compound	symmetry	case	theory	remark	result
CuO	No. 186	$\mathrm{Cl_{O}}$ defect, in the growth regime where the defect forms most readily	ML-r²SCAN with HSE06 band edges	further charges may be stable	defect formation energy with E$_F$ halfway between the VBM and CBM 1.60 eV
a-Al$_{0.57}$Ti$_{0.33}$P$_{0.1}$O$_{1.765}$	-	-	ML-r2SCAN	a learned potential made the glass	DC dielectric constant 12.1
MoNi4 on GaN(000-1)	-	-	ML-r²SCAN with HSE06 band edges	this method failed a lab check	Schottky barrier Φ$_n$ 1.24 eV
Ru3Ta on amorphous HfSiO4	-	-	ML-r2SCAN	a learned potential made the glass; this method failed a lab check	metal gate effective work function 4.44 eV
NaInTe$_2$	No. 122	(102) face	ML-r2SCAN	-	E$_{surf}$ 0.27 J/m^2
CaPb$_4$S$_5$	No. 166	-	ML-r²SCAN+rVV10	-	average LTC at room temperature excluding isotope scattering, from r2SCAN Boltzmann transport calculations 1.35 W m⁻¹ K⁻¹
Zr$_9$AlV$_2$O$_7$	No. 227	-	ML-r2SCAN	-	enthalpy of formation -2.15 eV/atom
CrZn	No. 123	-	ML-r²SCAN, quasi-harmonic to first order	-	average linear CTE at room temperature (r2SCAN) 16.2 ×10⁻⁶ K⁻¹
Al$_{15}$Cd$_3$Cu$_3$TeS$_{26}$	No. 5	-	ML-r²SCAN+rVV10	-	estimated band gap E$_g$ 2.02 eV
BaLaInSe$_4$	No. 11	-	ML-r²SCAN+rVV10	-	hole effective mass m$_h$* 0.59 mₑ
Pb(001) in contact with LaScO$_3$(010)	-	-	ML-r²SCAN+rVV10 with HSE06 band edges	-	Schottky barrier Φ$_n$ 2.67 eV
CoSnAs	P21/c	-	ML-r²SCAN+rVV10	-	enthalpy of formation -0.09 eV/atom